Machine-learning estimates, not calculations

Q: What does surrogate r²SCAN+rVV10 give for Pbca PdSe2 (001) with a Fm-3m Ir (100) overlayer (remark: this method failed a lab check: work of separation)?
A: The W_sep is 2.2 J/m2.

Q: What does surrogate r²SCAN+rVV10 give for Fd-3m ZnAl2O4 (100) with a Pnma FeB (210) overlayer (remark: this method failed a lab check: work of separation)?
A: The W_sep is 1.75 J/m2.

Q: What does surrogate r²SCAN+rVV10 give for P42/mnm TiO2 (101) with a Pnma BaI2 (101) overlayer?
A: The W_sep is 0.45 J/m2.

Q: What does surrogate r²SCAN+rVV10 give for R-3m BaSiF6 (10-10) with a Pm-3n Nb3Ge (100) overlayer (remark: this method failed a lab check: work of separation)?
A: The W_sep is 0.64 J/m2.

Task: estimate the surrogate r²SCAN+rVV10 result for Pbcn CaNb2O6 (010) with an I4/mmm In (101) overlayer (remark: this method failed a lab check: work of separation).
Answer: W_sep 0.51 J/m2

Q: What does surrogate r²SCAN+rVV10 give for Fm-3m PbTe (100) with a Fm-3m VN (100) overlayer (remark: this method failed a lab check: work of separation)?
A: The W_sep is 0.64 J/m2.

Task: estimate the surrogate r²SCAN+rVV10 result for P63/mmc Tc(10-11) on P-4m2 Ga2AsP(100) [zincblende (110)] (remark: this method failed a lab check: work of separation).
Answer: W_sep 3.01 J/m2

Q: What does surrogate r²SCAN+rVV10 give for Pnma Pt2Ge3 (201) with a Pm-3n Mo3Si (100) overlayer?
A: The W_sep is 3.54 J/m2.

Task: estimate the surrogate r²SCAN+rVV10 result for Amm2 BaTiO3 (010) with a Fm-3m NaBr (100) overlayer.
Answer: W_sep 0.43 J/m2

Task: estimate the surrogate r²SCAN+rVV10 result for P4/nmm ZrSiS(001) on Fm-3m TbAs(100).
Answer: W_sep 0.61 J/m2

Task: estimate the surrogate r²SCAN+rVV10 result for Fm-3m ScS(100) on Fd-3m Bi2Ru2O7(100).
Answer: W_sep 2.41 J/m2

Q: What does surrogate r²SCAN+rVV10 give for R-3c TeO3 (01-12) with a Pm-3m SrTl (111) overlayer (remark: this method failed a lab check: work of separation)?
A: The W_sep is 4.23 J/m2.

Q: What does surrogate r²SCAN+rVV10 give for C2/m CuAl (11-2) with a Fm-3m Ni (111) overlayer?
A: The W_sep is 3.71 J/m2.

Q: What does surrogate r²SCAN+rVV10 give for P63mc CdSe(11-20) on C2/c PrNbO4(22-1)?
A: The W_sep is 0.77 J/m2.

Q: What does surrogate r²SCAN+rVV10 give for P-3m1 MgBr2 (0001) with a P4/mmm MnAl (001) overlayer (remark: this method failed a lab check: work of separation)?
A: The W_sep is 0.31 J/m2.

Q: What does surrogate r²SCAN+rVV10 give for I4/mmm Sr3Ti2O7 (001) with a P-62m TaN (11-20) overlayer (remark: this method failed a lab check: work of separation)?
A: The W_sep is 0.82 J/m2.

Task: estimate the surrogate r²SCAN+rVV10 result for Fm-3m AgBr (111) with a P6222 NbSi2 (0001) overlayer (remark: this method failed a lab check: work of separation).
Answer: W_sep 1.36 J/m2

Task: estimate the surrogate r²SCAN+rVV10 result for P-6m2 MoC (10-10) with a Pnma NiSi (111) overlayer.
Answer: W_sep 3.78 J/m2

Q: What does surrogate r²SCAN+rVV10 give for F-43m ZrCoBi (100) with a Pm-3m YbIn (100) overlayer (remark: this method failed a lab check: work of separation)?
A: The W_sep is 2.06 J/m2.

Task: estimate the surrogate r²SCAN+rVV10 result for the Cu (111)–NaCl (001) (rock salt structure) interface (remark: this method failed a lab check: a work of adhesion's change between two substrates).
Answer: W_sep 0.43 J/m2

Task: estimate the surrogate r²SCAN+rVV10 result for P6/mmm SrAg5(11-21) on C2/m TaSb2(20-1).
Answer: W_sep 1.58 J/m2

Task: estimate the surrogate r²SCAN+rVV10 result for F-43m ZnSe(100) on P63/mmc WSe2(0001).
Answer: W_sep 0.33 J/m2

Task: estimate the surrogate r²SCAN+rVV10 result for P-3m1 Ba3MgNb2O9 (01-11) with an I4/mmm ZrH2 (101) overlayer (remark: this method failed a lab check: work of separation).
Answer: W_sep 1.65 J/m2

Task: estimate the surrogate r²SCAN+rVV10 result for Fm-3m TiC(100) on Pmmn Cu3Al(001).
Answer: W_sep 2.11 J/m2

Task: estimate the surrogate r²SCAN+rVV10 result for P63/m LaBr3 (10-10) with a Cmcm ZrTe5 (010) overlayer (remark: this method failed a lab check: work of separation).
Answer: W_sep 0.21 J/m2

Q: What does surrogate r²SCAN+rVV10 give for P4/mbm Mo3B2 (100) with a Fm-3m Pt (111) overlayer?
A: The W_sep is 4.96 J/m2.

Q: What does surrogate r²SCAN+rVV10 give for R-3 Ba2BiSbO6(11-20) on P3121 Te(10-10)?
A: The W_sep is 0.35 J/m2.

Task: estimate the surrogate r²SCAN+rVV10 result for P63/mmc Be (0001) with a Pm-3m YPt3 (110) overlayer.
Answer: W_sep 4.44 J/m2

Task: estimate the surrogate r²SCAN+rVV10 result for P213 RhSi (111) with a P6/mmm NdGa2 (0001) overlayer.
Answer: W_sep 3.43 J/m2

Task: estimate the surrogate r²SCAN+rVV10 result for C2/c BiVO4 (110) with a Pmc21 ScAlN2 (010) [wurtzite (10-10)] overlayer.
Answer: W_sep 1.94 J/m2

Task: estimate the surrogate r²SCAN+rVV10 result for P63/mmc YCuO2 (11-22) with a C2/m Ga2O3 (100) overlayer.
Answer: W_sep 1.11 J/m2

Q: What does surrogate r²SCAN+rVV10 give for Fm-3m NaF (100) with a Fd-3m TiW (100) [bcc (100)] overlayer (remark: this method failed a lab check: work of separation)?
A: The W_sep is 1.28 J/m2.